Using Np1 P4? Its ML-estimated enthalpy of formation is -0.67 eV atom⁻¹.
Using Bi2 S11 Sn4 Th2? Its ML-estimated enthalpy of formation is -0.97 eV atom⁻¹.